Estimates, from a fitted model

# ML-estimated volume per atom [Å³ per atom]; ML-estimated Young's modulus [GPa]; ML-estimated highest phonon frequency [cm⁻¹]
Cs3P5O9 20.7 22.8 1100
FeGeS3 19.50 60 430
CoBr2O6 14.70 39.3 930
CdK2Sb2S5 27.2 31.3 330
Al2Ba2H2OBr10 28.4 20.4 1200
Pt2Tb2O7 12.06 231 680
Sr2FeTaS6 21.9 69 410
Cd3Ti3DyAsO13 12.10 154 860
Li2AlC5H38O6 8.01 19.0 3200
La12Bi2Ag 34.3 47.0 120
CuGdNa2 29.1 20.3 200
SrTeH4C2O3F 12.70 31.1 3100
Sr4CRu3O12 12.51 118 1100
CrTl2Se4Sn 26.2 37.6 250
SrMg2V1.7P0.3O8 12.32 125 1000
Immm HoAs2Ir 18.77 137 240
Cr4B11Te2O11 13.14 92 1500
CoH12C4S2I4 16.07 13.5 3000
La2HCl5 24.4 45.7 640
Cu3TlH9 10.03 37.4 2300
triclinic Si8H8I2NO2Rh (P-1) 17.81 25.5 2400
GeMoO4 10.32 278 820
Ce0.24La0.76 36.6 36.5 130
Bi2Pt3O9 12.61 167 700
BeMoO4 (beryllium molybdate) 13.70 68 1100
cubic Cu2GaDy (Fm-3m) 16.50 103 200
CrSrP2Se7 25.3 34.8 510
ordered Rb0.5Na0.5O2 17.11 26.2 1200
Ba2BRuO6 13.99 98 1200
NHg2AsO4 15.80 42.3 1200
Ge2H6S 14.78 15.0 2500
LiCo3As3H2O12 11.11 95 1600